ML-r²SCAN predicts that orthorhombic GaV5 (Cmmm, No. 65) has a modulus of rigidity (G) of 74 GPa.

ML-r²SCAN gives monoclinic Pd5Na10Se10S12O18 (C2/m, No. 12) an effective hole mass of 5.4 m₀.